According to ML-r2SCAN, Nb solute in Pt at 850 K has a free energy of segregation to grain boundaries of -0.05 eV.

At the ML-r²SCAN, quasi-harmonic to first order level, hexagonal Mn₂Co₃Si in No. 194 shows a mean linear thermal expansion at 300 K by r2SCAN of 11.2 10⁻⁶/K.

At the ML-r2SCAN level, V2MnIr2AuSn2 in P-4m2 shows a formation energy of -0.24 eV/atom.

According to ML-r²SCAN+D3, amorphous Al₀.₀₅As₀.₃₆Se₀.₅₉ (remark: a learned potential made the glass) has an estimated gap without tail states of 1.70 eV.

According to ML-r²SCAN+rVV10, a monoclinic Cu₂CSe₃(101̄) slab in No. 5 has a work function of 5.25 eV.

At the ML-r²SCAN+rVV10 with HSE06 band edges level, hexagonal ZnO (101̄0)/tetragonal HgI₂ (001) shows a valence offset (film less substrate) of -0.18 eV.

At the ML-HSE06 level, tetragonal Li₂CdGeTi₄ in No. 121 (remark: without LO-TO splitting) shows a highest zone-center phonon frequency of 410 cm-1.

At the ML-r²SCAN+rVV10 level, a neutral S vacancy in monoclinic C₁₄H₁₀Br₂CoN₂S₂ in No. 13 (under sulfur-rich conditions) shows a formation energy of 1.26 eV.

At the ML-r2SCAN level, a monoclinic ZrSi₂O₆(110) slab in No. 15 (from the bulk band edges) shows an ionization energy of 7.42 eV.

At the ML-r²SCAN and r²SCAN+rVV10 level, cubic Sn₇GeB₂N₁₄O₄₇ in No. 198 shows a static dielectric constant of 7.9.

According to ML-r²SCAN+rVV10, Ru (0001) on top of Zr-terminated Zr₂SnC (0001) (remark: this method failed a lab check) has a work of separation of 5.10 J/m².

According to ML-r²SCAN+rVV10, YCuScTe4 in Imma has a bulk modulus of 50.0 GPa.

At the ML-r2SCAN level, tetragonal CaLaIn₂ in No. 123 shows an estimated band gap of 0.00 eV.

At the ML-r²SCAN with HSE06 band edges level, K on Ba's site in Ba2Mg(BO3)2 in R-3m (remark: further charges may be stable) shows a transition level above valence band (0/-1) of 0.92 eV.

At the ML-r²SCAN with HSE06 band edges level, a La-for-Sr substitution in monoclinic SrNb₂O₆ in No. 14 (at the defect's most favorable μ limit) (remark: further charges may be stable) shows a formation energy with Fermi level in mid gap of -1.82 eV.

At the ML-r2SCAN level, cubic HfY₇N₈ in No. 225 (remark: without LO-TO splitting) shows a highest zone-center phonon frequency of 578 cm-1.